Estimated by a model fitted to DFT

[ML-estimated r2SCAN+rVV10] ZrB12(110) on a BaNb2O6(010) substrate (remark: this method failed a lab check: work of separation): ideal work of separation (W_sep) = 1.39 J/m^2
[ML-estimated r2SCAN+rVV10] Pm-3m TbMg(100) on Fm-3m Cs2SnCl6(100) (remark: this method failed a lab check: work of separation): ideal work of separation (W_sep) = 1.06 J/m^2
[ML-estimated r2SCAN+rVV10] Pm-3m CuAu3(110) on P213 RuSi(100) (remark: this method failed a lab check: work of separation): ideal work of separation (W_sep) = 2.84 J/m^2
[ML-estimated r2SCAN+rVV10] HoRh(110) on a cubic ZnS(110) substrate (remark: this method failed a lab check: work of separation): ideal work of separation (W_sep) = 1.7 J/m^2
[ML-estimated r2SCAN+rVV10] CrB4(001) on a Ti2O(0001) substrate: ideal work of separation (W_sep) = 5.36 J/m^2
[ML-estimated r2SCAN+rVV10] Ir3Si(001) on a Si(100) substrate (remark: this method failed a lab check: work of separation): ideal work of separation (W_sep) = 5.05 J/m^2
[ML-estimated r2SCAN+rVV10] P63/mmc TaS2(0001) on Pm-3m SrHg(100): ideal work of separation (W_sep) = 2.41 J/m^2
[ML-estimated r2SCAN+rVV10] Bi3Se4(0001) on a Ba3SnO(100) substrate: ideal work of separation (W_sep) = 1.88 J/m^2
[ML-estimated r2SCAN+rVV10] Sr-terminated SrVO3(001) (cubic perovskite structure) with a V(110) overlayer (remark: this method has passed no lab check, and failed one on pairs that react): separation work = 1.68 J/m^2
[ML-estimated r2SCAN+rVV10] YZn(110) on an YAlO3(110) substrate (remark: this method failed a lab check: work of separation): ideal work of separation (W_sep) = 1.87 J/m^2
[ML-estimated r2SCAN+rVV10] Pa(101) on a GeSb2Te4(0001) substrate (remark: this method failed a lab check: work of separation): ideal work of separation (W_sep) = 2.21 J/m^2
[ML-estimated r2SCAN+rVV10] Ni2Si(001) on a Ca2Si(011) substrate (remark: this method failed a lab check: work of separation): ideal work of separation (W_sep) = 2.69 J/m^2
[ML-estimated r2SCAN+rVV10] Ni3Si(110) on a NiS(11-20) substrate: ideal work of separation (W_sep) = 2.98 J/m^2
[ML-estimated r2SCAN+rVV10] P-6m2 LiPd(0001) on I4/mmm In(110): ideal work of separation (W_sep) = 2.28 J/m^2
[ML-estimated r2SCAN+rVV10] NiMnSb(110) on a Ti5Se4(100) substrate: ideal work of separation (W_sep) = 1.01 J/m^2
[ML-estimated r2SCAN+rVV10] Nb2O5(110) (B-type pentoxide structure) with a Nb(110) overlayer (remark: this method failed a lab check: a work of adhesion's change between two substrates): separation work = 2.57 J/m^2